| formula | space group | case | functional | remark | result |
|---|---|---|---|---|---|
| barium lanthanum indium oxide (Ba6La2In4O15) | Cc | - | ML-DFT-r2SCAN | - | low-frequency dielectric constant 27 |
| C16H23N3O5 | P1 | - | ML-r2SCAN+rVV10 | - | G 6 GPa |
| strontium zirconium oxide (SrZrO3) | Cmcm | fluorine atom occupying an oxygen lattice site | an ML model of the study of a defect (r2SCAN, against HSE06's band edges) | further charges may be stable | defect formation energy for a midgap Fermi level, minimized over the allowed atomic chemical potentials -1.5 eV |
| Fm-3m SrF2(111) on P4/mmm TiAl(110) | - | - | ML-r2SCAN+rVV10 | this method failed a lab check | W_sep 0.9 J m⁻² |
| Cs8Rb16Zn8Te15S5 | C2/m | - | ML-DFT-r2SCAN | - | electron band mass 0.4 m_e |
| intermetallic Sc4PdAg2Ga | P-42m | - | ML-DFT-r2SCAN | - | G 36 GPa |
| copper indium gallium selenide (Cu3In2GaSe6) | C2 | magnesium atom occupying an indium lattice site | ML-r2SCAN with HSE06 band edges | further charges may be stable | acceptor ionization energy (−1/0) 0.0 eV |
| zinc cobalt oxide (Zn2CoO3) | Imm2 | - | ML-DFT-r2SCAN | - | r2SCAN high-frequency relative permittivity 4.9 |
| Gd2CoNi7PdRh | Pmmm | - | ML-DFT-r2SCAN | - | Drude plasma frequency 3.4 eV |
| scandium niobium yttrium germanide (ScNbYGe2) | C2/m | - | ML-DFT-r2SCAN | - | estimated band-gap energy 0.0 eV |
| Cu2AlBS4 | I-4 | Ni on Cu's site | ML-DFT-HSE06 | further charges may be stable | acceptor ionization energy (−1/0) 2.5 eV |
| a-Si0.69Ta0.31O1.287N0.578 | - | - | ML-DFT-r2SCAN | a learned potential made the glass | estimated electronic band gap taking tail states into account 2.4 eV |
| magnesium mercury oxide (Mg2HgO3) | I-43m | neutral magnesium vacancy defect, Mg-rich | ML-DFT-r2SCAN | - | formation energy E_f 8.6 eV |
| Ce2YNp4Si2S14 | R3m | - | ML-DFT-r2SCAN | - | electron band mass 8 m_e |
| monolayer arsenene on ZrN(100) | - | - | ML-r2SCAN+rVV10 | - | unrelaxed W_sep 1.3 J m⁻² |
| cadmium aluminum bismuth selenide (CdAlBiSe) | R3m | Al–Cd antisite pair, charge: 0 | ML-r2SCAN+rVV10 | - | E_f (close antisite pair) 0.7 eV |
| strontium lead oxide (SrPb2O3) | Pnma | (011) slab | ML-DFT-r2SCAN | - | γ_surf 0.3 J m⁻² |
| cerium osmium boride (CeOs4B4) | P3m1 | (0001) slab | an ML model of the study of adsorption in HSE06 (starting from r2SCAN's structures) | - | F adsorption energy (HSE06) -1.7 eV |
| Hf2Si/AlGaAs2 (001) stack | - | - | ML-DFT-r2SCAN | - | interfacial energy γ 0.6 J m⁻² |
| (110)-oriented Sb3Ir surface | Pm-3n | - | ML-DFT-r2SCAN | - | γ_surf 0.9 J m⁻² |
| Sc3Ga6Ni4RuAu | P4/nmm | - | ML-DFT-r2SCAN | without LO-TO splitting | highest optical phonon frequency at Γ 284 cm^-1 |
| Cs2TiTeSe2O9 | Cc | - | ML-r2SCAN+rVV10 | - | effective mass (holes) 7 m_e |
| intermetallic CaZn13 | Fm-3c | - | ML-DFT-r2SCAN | - | estimated band-gap energy 0.0 eV |
| K3(O2)Cl | P4/mmm | - | ML-HSEsol | - | estimated band-gap energy 3.2 eV |